Estimates from a network trained on simulations for materials that may not exist.

According to ML-r²SCAN, HoCr2Ca in P63/mmc has an elastic constant (C44) of 26 GPa.

At the ML-r2SCAN+rVV10 shifted to the HSE06 gap level, C14H18Ag2I4Au2 in P-1 shows a birefringence at long wavelengths of 0.16.